Machine-learning estimates, not calculations

surrogate r²SCAN+rVV10 run on Fd-3m Bi2Ru2O7(100) on Pm-3m Ni3Ge(100) finished: work per unit area to separate the interface into two free surfaces = 2.5 J m-2
surrogate r²SCAN+rVV10 run on InTe(111) on a BaPd(111) substrate finished: work per unit area to separate the interface into two free surfaces = 1.3 J m-2
surrogate r²SCAN+rVV10 run on Fm-3m CaSe(100) on F-43m BAs(100) finished: work per unit area to separate the interface into two free surfaces = 0.3 J m-2
surrogate r²SCAN+rVV10 run on HfMo2(111) on a BaI2(001) substrate (remark: this method failed a lab check: work of separation) finished: work per unit area to separate the interface into two free surfaces = 1.2 J m-2
surrogate r²SCAN+rVV10 run on Nb2B3(010) on a CdTe(110) substrate (remark: this method failed a lab check: work of separation) finished: work per unit area to separate the interface into two free surfaces = 1.9 J m-2
surrogate r²SCAN+rVV10 run on PdCu3(110) on a TaRuSb(110) substrate (remark: this method failed a lab check: work of separation) finished: work per unit area to separate the interface into two free surfaces = 3.3 J m-2
surrogate r²SCAN+rVV10 run on Zr9S2(001) on a HfC(100) substrate finished: work per unit area to separate the interface into two free surfaces = 2.7 J m-2
surrogate r²SCAN+rVV10 run on B(11-20) on a cubic ZrO2(110) substrate finished: work per unit area to separate the interface into two free surfaces = 2.7 J m-2